Machine-learning estimates, not calculations

Task: estimate the estimated HSE06 result for P occupying one Si site and Hf on the Si sublattice side by side in beta-Si3N4.
Answer: pair binding energy (Hf_Si(-2) + P_Si(-1) → Hf_Si–P_Si(-3)) 1.08 eV